formula, method, remark, density [g cm⁻³]
glassy 32.1La2O3-47.3HfO2-20.6Al2O3 (mol%), ML-r2SCAN+rVV10, a learned potential made the glass, 6.6
glassy Ge40Si20Se40, ML-r2SCAN+rVV10, a learned potential made the glass, 4.3
glassy 65.1La2O3-18.3Al2O3-16.5GeO2 (mol%), ML-r2SCAN+rVV10, a learned potential made the glass, 5.7
amorphous Ge24Si7Te46Se23, ML-r2SCAN+rVV10, a learned potential made the glass, 4.8
amorphous Si63Ge19Cr10Ca8 oxide, ML-r2SCAN+rVV10, a learned potential made the glass, 2.8
amorphous Zr52Zn48 oxide, ML-r2SCAN+rVV10, a learned potential made the glass, 5.5
glassy Sb33Ge40Sn27, ML-r2SCAN+rVV10, a learned potential made the glass, 6.0
glassy Si0.38Ca0.35B0.27O0.805N0.473, ML-r2SCAN+rVV10, a learned potential made the glass, 2.7
glassy Ga48Te29As23, ML-r2SCAN+rVV10, a learned potential made the glass, 5.4
glassy 71.5SiO2-21.2B2O3-7.3BaO (mol%), ML-r2SCAN+rVV10, a learned potential made the glass, 2.4
amorphous Si17Te53S30, ML-r2SCAN+rVV10, a learned potential made the glass, 4.1
glassy Ge56Si9Sn9S26, ML-r2SCAN+rVV10, a learned potential made the glass, 4.4
glassy In18Se71S11, ML-r2SCAN+rVV10, a learned potential made the glass, 4.6
glassy 74ZnO-10.5Ga2O3-15.5SiO2 (mol%), ML-r2SCAN+rVV10, a learned potential made the glass, 4.9
amorphous Si41Y31Al28 oxide, ML-r2SCAN+rVV10, a learned potential made the glass, 3.5
glassy 58.6SiO2-27.4B2O3-14ZnO (mol%), ML-r2SCAN+rVV10, a learned potential made the glass, 2.3
glassy 69.4HfO2-28.6SiO2-2P2O5 (mol%), ML-r2SCAN+rVV10, a learned potential made the glass, 7.0
glassy 44.3CaO-19.8Al2O3-35.9SiO2 (mol%), ML-r2SCAN+rVV10, a learned potential made the glass, 2.8
amorphous Hf77W13Lu10 oxynitride with 20% N, ML-r2SCAN+rVV10, a learned potential made the glass, 9.3
amorphous In91Hf9 oxide, ML-r2SCAN+rVV10, a learned potential made the glass, 7.2
glassy Sb34As27Ag19Se20, ML-r2SCAN+rVV10, a learned potential made the glass, 6.3
non-crystalline Co65W23Fe12, ML-r²SCAN, a learned potential made the glass, 12.0
glassy 42SnO2-41TeO2-17ZnO (mol%), ML-r2SCAN+rVV10, a learned potential made the glass, 5.9
glassy Sb34As10Ge2Se54, ML-r2SCAN+rVV10, a learned potential made the glass, 5.1
non-crystalline Fe58Ni27Si9P6, ML-r²SCAN, a learned potential made the glass, 7.5
non-crystalline Ti82B15Hf3, ML-r²SCAN, a learned potential made the glass, 4.9
amorphous Si70Ti15La10Zr5 oxide, ML-r2SCAN+rVV10, a learned potential made the glass, 3.0
non-crystalline Co69B27Fe4, ML-r²SCAN, a learned potential made the glass, 8.1
non-crystalline Ni40Co26B34, ML-r²SCAN, a learned potential made the glass, 7.9
amorphous La89Zr11 oxide, ML-r2SCAN+rVV10, a learned potential made the glass, 6.1
glassy 57.7Ta2O5-22.5Al2O3-19.8MgO (mol%), ML-r2SCAN+rVV10, a learned potential made the glass, 6.6
glassy Ge19Ga6Te75, ML-r2SCAN+rVV10, a learned potential made the glass, 5.4